A fitted model's guesses:

ML-r2SCAN meta-GGA run on LuNiPt2 (P-3m1) finished: ε_2 at 3 eV excluding the intraband (Drude) term = 13.7
ML-r2SCAN+rVV10 run on PtIrTe3 (R-3m) finished: ε_2 at 3 eV excluding the intraband (Drude) term = 12.2